Approximate values from a learned model (not simulated directly).

A neutral missing strontium atom in Sr3Ca3P2N2 in Ia-3, cubic (Sr-rich chemical potentials) was studied in ML-r2SCAN, where its change of net moment equals 0.85 μB. A neutral missing rhodium atom in NiRhIr in P4/nmm, tetragonal (Rh-rich chemical potentials) was studied in ML-r2SCAN, where its change of net moment equals 0.00 μB. Within ML-r2SCAN, a neutral missing oxygen atom in RaSr3Ti4O12 in I4mm, tetragonal (O-rich chemical potentials) is found to have a change of net moment of 0.01 μB. Within ML-r2SCAN, a neutral missing sulfur atom in AgPS3 in P42/mnm, tetragonal (S-rich chemical potentials) is found to have a change of net moment of -0.01 μB.